Machine-learning estimates for known or invented materials (not calculations)

Task: estimate the ML-r²SCAN with HSE06's shift result for amorphous Hf80La20 oxynitride with 11% N (remark: a learned potential made the glass; this method failed a lab check).
Answer: index of refraction at 633 nm 2.155

Q: What does ML-r²SCAN with HSE06's shift give for amorphous Ta41Zr24Al18Y17 oxide (remark: a learned potential made the glass; this method failed a lab check)?
A: The index of refraction at 633 nm is 2.051.

Task: estimate the ML-r²SCAN with HSE06's shift result for amorphous Sn-Lu-Zn-O (cation ratio Sn:Lu:Zn = 64:30:6) (remark: a learned potential made the glass; this method failed a lab check).
Answer: index of refraction at 633 nm 2.034

Task: estimate the ML-r²SCAN with HSE06's shift result for amorphous C67Te21H12 at 2.339 g/cm³ (remark: a learned potential made the glass; this method failed a lab check).
Answer: index of refraction at 633 nm 2.76

Q: What does ML-r²SCAN with HSE06's shift give for amorphous Nb-Sc-Ge-O (cation ratio Nb:Sc:Ge = 65:21:14) (remark: a learned potential made the glass; this method failed a lab check)?
A: The index of refraction at 633 nm is 2.091.

Q: What does ML-r²SCAN with HSE06's shift give for amorphous silicon-nitrogen-oxygen-hydrogen (56 at.% Si, 28 at.% N, 9 at.% O and 7 at.% H, density 2.185 g/cm³) (remark: a learned potential made the glass; this method failed a lab check)?
A: The index of refraction at 633 nm is 2.71.

Q: What does ML-r²SCAN with HSE06's shift give for amorphous Ta-Zr-O (cation ratio Ta:Zr = 75:25) (remark: a learned potential made the glass; this method failed a lab check)?
A: The index of refraction at 633 nm is 2.129.

Task: estimate the ML-r²SCAN with HSE06's shift result for amorphous zinc-niobium-hydrogen (75 at.% Zn, 15 at.% Nb and 10 at.% H, density 2.336 g/cm³) (remark: a learned potential made the glass; this method failed a lab check).
Answer: index of refraction at 633 nm 2.81

Task: estimate the ML-r²SCAN with HSE06's shift result for amorphous Ga-Hf-O (cation ratio Ga:Hf = 54:46) (remark: a learned potential made the glass; this method failed a lab check).
Answer: index of refraction at 633 nm 1.976

Q: What does ML-r²SCAN with HSE06's shift give for amorphous Al30.5Ca15.7O38.8N15.1 (remark: a learned potential made the glass; this method failed a lab check)?
A: The index of refraction at 633 nm is 1.834.

Q: What does ML-r²SCAN with HSE06's shift give for amorphous Si0.494C0.224N0.282:H (15 at.% H, density 2.019 g/cm³) (remark: a learned potential made the glass; this method failed a lab check)?
A: The index of refraction at 633 nm is 2.108.

Task: estimate the ML-r²SCAN with HSE06's shift result for amorphous Zn-Ge-Ti-W-O (cation ratio Zn:Ge:Ti:W = 36:33:20:11) (remark: a learned potential made the glass; this method failed a lab check).
Answer: index of refraction at 633 nm 1.953

Q: What does ML-r²SCAN with HSE06's shift give for amorphous Si87Al9Y4 oxynitride with 46% N (remark: a learned potential made the glass; this method failed a lab check)?
A: The index of refraction at 633 nm is 1.776.

Q: What does ML-r²SCAN with HSE06's shift give for amorphous Ta21.5Al15O38.1N25.4 (remark: a learned potential made the glass; this method failed a lab check)?
A: The index of refraction at 633 nm is 2.255.

Q: What does ML-r²SCAN with HSE06's shift give for amorphous Si54Al25Ca21 oxide (remark: a learned potential made the glass; this method failed a lab check)?
A: The index of refraction at 633 nm is 1.568.

Q: What does ML-r²SCAN with HSE06's shift give for amorphous Si71Ta23B6 at 2.589 g/cm³ (remark: a learned potential made the glass; this method failed a lab check)?
A: The index of refraction at 633 nm is 3.53.